Surrogate-model predictions

1. CuAl(001) [C2/m] on Fe3Al(100) [Fm-3m]: ML-estimated r2SCAN+rVV10 W_sep 3.79 J m-2
2. Ru(0001) [P63/mmc] on Ba2ZnN2(110) [I4/mmm]: ML-estimated r2SCAN+rVV10 (remark: this method failed a lab check: work of separation) W_sep 2.2 J m-2
3. Pnma ZrPtGe(001) on Pm-3m SrTiO3(100): ML-estimated r2SCAN+rVV10 (remark: this method failed a lab check: work of separation) W_sep 1.59 J m-2
4. ScS(100) [Fm-3m] on Mo3Ge(100) [Pm-3n]: ML-estimated r2SCAN+rVV10 W_sep 2 J m-2